Surrogate-model predictions

zincblende SiGe, complex formed by Sr replacing Ge and P replacing Si (Sr(Ge)–P(Si)), alloy in an ordered configuration
functional: ML-predicted HSE06
association energy (positive = bound) for neutral pair from neutral constituents: 1.64 eV

alpha-aluminum oxide (space group R-3c), complex formed by a Co interstitial and Y replacing Al (Co(i)–Y(Al))
functional: surrogate HSE06
association energy (positive = bound) for Y(Al)^{×} + Co(i)′ + e⁻ → (Y(Al)–Co(i))′′: 0.67 eV

3C-silicon carbide (space group F-43m), complex formed by P replacing Si and Ge replacing Si (P(Si)–Ge(Si))
functional: ML-predicted HSE06
association energy (positive = bound) for Ge(Si)^{×} + P(Si)^{•} → (Ge(Si)–P(Si))^{•}: -0.01 eV

wurtzite GaN (space group P63mc), Ge on Ga's site next to Ni on Ga's site
functional: ML-HSE06
association energy (positive = bound) for neutral pair from neutral constituents: 2.7 eV

bixbyite indium(III) oxide (space group Ia-3), complex formed by a Mn interstitial and an O vacancy defect (Mn(i)–Vac(O))
functional: ML-estimated HSE06
association energy (positive = bound) for Vac(O)^{•} + Mn(i)^{×} + e⁻ → (Vac(O)–Mn(i))^{×}: 0.89 eV

HfO2 (hafnia) (space group Pca21), complex formed by Sr replacing Hf and In replacing Hf (Sr(Hf)–In(Hf))
functional: estimated HSE06
association energy (positive = bound) for EF at midgap: -0.25 eV

h-BN (space group P63/mmc), La on B's site next to Si on N's site
functional: surrogate HSE06
association energy (positive = bound) for La(B)^{•} + Si(N)^{•} → (La(B)–Si(N))^{••}: 2.14 eV

diamond cubic Si (space group Fd-3m), interstitial Fe next to interstitial Ni
functional: estimated HSE06
association energy (positive = bound) for Fe(i)^{×} + Ni(i)^{×} → (Fe(i)–Ni(i))^{×}: 0.18 eV

Cu2O (space group Pn-3m), Ag on Cu's site next to a vacancy of Cu
functional: surrogate HSE06
association energy (positive = bound) for EF at the CBM: 0.24 eV

2H-tungsten disulfide, complex formed by Zn replacing W and Y replacing W (Zn(W)–Y(W))
functional: ML-estimated HSE06
association energy (positive = bound) for neutral pair from neutral constituents: 1.14 eV

cubic cerium dioxide, complex formed by an O vacancy defect and an O-on-Ce antisite (Vac(O)–O(Ce))
functional: estimated HSE06
association energy (positive = bound) for neutral pair from neutral constituents: 2.15 eV

rutile SnO2 (space group P42/mnm), N on O's site next to Si on Sn's site
functional: ML-estimated HSE06
association energy (positive = bound) for EF at midgap: 0.12 eV

Ge (germanium), complex formed by a F interstitial and substitutional B (F(i)–B(Ge))
functional: surrogate HSE06
association energy (positive = bound) for B(Ge)′ + F(i)′ → (B(Ge)–F(i))′′: -0.2 eV

hexagonal lanthana (space group P-3m1), complex formed by Sb replacing La and As replacing O (Sb(La)–As(O))
functional: estimated HSE06
association energy (positive = bound) for As(O)^{•••••} + Sb(La)^{••} → (As(O)–Sb(La))^{•••••••}: -0.43 eV

GaAs (gallium arsenide), complex formed by Sn replacing Ga and Cl replacing As (Sn(Ga)–Cl(As))
functional: ML-predicted HSE06
association energy (positive = bound) for Cl(As)^{×} + Sn(Ga)^{•} + 2 e⁻ → (Cl(As)–Sn(Ga))′: 0.69 eV

rhombohedral perovskite LAO, complex formed by a H interstitial and S replacing O (H(i)–S(O))
functional: estimated HSE06
association energy (positive = bound) for neutral pair from neutral constituents: 0.37 eV